Surrogate-model predictions

Formula; Case; Method; Result
m-ZrO2; Zn_Zr-Be_Zr associate; ML-HSE06; binding energy (positive if they attract) (Be_Zr(-2) + Zn_Zr(-2) → Be_Zr–Zn_Zr(-4)) -0.33 eV
4H-SiC; complex of vanadium on the silicon site and palladium on the silicon site; ML-predicted HSE06; binding energy (positive if they attract) (Pd_Si(0) + vanadium_Si(0) → Pd_Si–vanadium_Si(0)) 0.68 eV
alpha-Al2O3; Cr_i-Y_Al associate; ML-predicted HSE06; binding energy (positive if they attract) (Y_Al(0) + Cr_i(-1) → Y_Al–Cr_i(-1)) 0.69 eV
quartz-type GeO2; Mn_i-Na_Ge associate; estimated HSE06; binding energy (positive if they attract) (Na_Ge(-1) + Mn_i(+2) → Na_Ge–Mn_i(+1)) 3.38 eV